Estimates, from a fitted model

# ML-estimated melting point [kelvins]; ML-estimated rigidity modulus [GPa]; ML-estimated thermal conductivity λ [W/(m K)]
intermetallic LuTl is 1500, 19.0, 24
XeCl2 is 300, 4.43, 1.5
F is 78, 3.52, 2.3
CdPrCrO4 (cadmium praseodymium chromium oxide) is 2000, 64, 2.5
La2Te is 1900, 25.4, 6.8
Ca0.88Mg0.12F2 (calcium magnesium fluoride) is 1500, 38.1, 4.7
Sn2CdCl6 is 550, 10.1, 0.63
MnPdIn is 1300, 31.7, 20